Output of a DFT surrogate for known or invented materials (not calculations).

ML-r²SCAN+U run on Ca2 Cr2 Ni1 O8 Ti1 (No. 14) finished: effective mass (holes) = 6.9 mₑ